A fitted model's guesses for possibly hypothetical materials (not calculations)

With ML-DFT-r2SCAN, we obtain for LiEr2Si2(301) [P4/mbm] a surface energy of 1.34 J/m².
With ML-r2SCAN+U on a learned potential's paths, we obtain for O vacancy diffusion in cubic double perovskite Sr2NiMoO6 (ion charge: -2, path: the easiest) a migration barrier of 1.01 eV.
With ML-DFT-PBEsol, we obtain for Fe3Sb [Pm] a resistivity at 300 K of 40.5 μΩ cm.
With ML-r2SCAN+rVV10, we obtain for aluminum hafnium silicon oxide glass (Al0.37Hf0.37Si0.26O1.815) (remark: a learned potential made the glass) a formation energy of -3.32 eV/atom.